- Pt<sub>9</sub>PdNb<sub>2</sub> in P4/mmm: ML-r2SCAN elastic constant (C12) 215 GPa